Rough figures, taken from calculations and perturbed at random

monoclinic HfO2, Sr_Hf-Li_i complex by approximate HSE06 (remark: the host may rearrange around Sr_Hf–Li_i(+2); a lower state of Sr_Hf–Li_i(+2) may be missing; the host may rearrange around Sr_Hf(+1)) → binding energy (positive if they attract) (Sr_Hf(+1) + Li_i(+1) → Sr_Hf–Li_i(+2)) -0.03 eV
4H-SiC (P63mc), gallium in place of one silicon atom paired with phosphorus replacing a carbon atom by approximate HSE06 → complex binding energy, Ga_Si(-1) + P_C(+1) → Ga_Si–P_C(0) 0.52 eV
α-quartz SiO2, As on Si's site next to Zr on Si's site by approximate HSE06 (remark: the host may rearrange around As_Si–Zr_Si(-1)) → association energy for As_Si(-1) + Zr_Si(0) → As_Si–Zr_Si(-1) 0.73 eV
α-Al2O3 (R-3c), complex of Ge replacing an Al atom and a Zn_Al substitution by approximate HSE06 → binding energy when E_F lies at the valence band's top -0.22 eV
wurtzite AlN, Ga_Al substitutional defect paired with one N atom in an interstitial position at nearest-neighbour distance by approximate HSE06 → binding energy (positive if they attract) (Fermi level at the valence band's top) 0.13 eV
diamond cubic Si, missing Si atom beside S at a Si site by approximate HSE06 (remark: at or just beyond a band edge in HSE06) → E(+2/+1) − E_VBM -0.2 eV